Learned estimates of DFT results

ML-DFT-r2SCAN run on monoclinic Ca4Fe15Bi3Sb2Au6 (Cm, No. 8) finished: G = 28.6 GPa
ML-r²SCAN+rVV10 run on non-crystalline Hf0.63Nb0.37O2.185 (remark: a learned potential made the glass) finished: tensile modulus = 119 GPa
ML-DFT-r2SCAN run on largely disordered CuZr/ZrO2 interface, interfacial oxygen 2 nm⁻² (remark: a learned potential made the glass) finished: unrelaxed work of separation = 4.16 J m⁻²
ML-DFT-r2SCAN run on tetragonal Ba7CaGe8O24 (I4mm, No. 107), Ba and Ca on each other's sites, charge: 0 finished: close anti-site pair energy = -0.01 eV
ML-r²SCAN with HSE06 band edges run on W5Si3 on Si(111), with interfacial Al (remark: this method failed a lab check) finished: electron barrier height = 0.53 eV
ML-DFT-r2SCAN run on Cs3C(NO3)F6 (P-1) finished: εs = 5.61
an ML model of the study of adsorption in HSE06+D4 (starting from r²SCAN's structures) run on InSn7Bi8Pt16 (P-6m2), (0001) surface finished: energy of adsorption of OH from the D4-corrected HSE06 hybrid functional = 0.33 eV
ML-RPBE run on orthorhombic OsAlSb (Cmce, No. 64), (010) face finished: O adsorption energy (RPBE) = 0.30 eV
ML-r²SCAN+rVV10 with HSE06 band edges run on vacancy-ordered double perovskite Cs2ZrCl6(110) contacted by cubic HfB12(110) (remark: this method failed a lab check) finished: electron barrier height = 0.81 eV
an ML model of a dielectric-dependent hybrid + SOC run on AgTa0.75Nb0.25O3/BiGa0.25Sc0.75O3 on Ba0.5Pb0.5TiO3(001) (remark: this method failed a lab check) finished: conduction-band offset (BiGa0.25Sc0.75O3 minus AgTa0.75Nb0.25O3) = 0.84 eV
ML-DFT-r2SCAN run on tetragonal ordered Hf0.2Ti0.8P (I-42d, No. 122), (110) face finished: E_vac − EF = 4.14 eV
ML-DFT-r2SCAN run on orthorhombic ZrBeZn (Cmcm, No. 63) finished: room-temperature resistivity = 32.6 micro-ohm cm
ML-DFT-r2SCAN run on orthorhombic Mg2SiS4 (Pnma, No. 62) finished: r2SCAN high-frequency relative permittivity = 4.66
ML-DFT-r2SCAN run on La2RhGe2 (C2/m) finished: G = 32.6 GPa
ML-DFT-HSE06 run on AgCrP2O7 (P21/c) finished: estimated Eg = 4.59 eV
ML-DFT-r2SCAN run on monoclinic Sr4In5Ge2 (P2/m, No. 10) finished: G = 22.4 GPa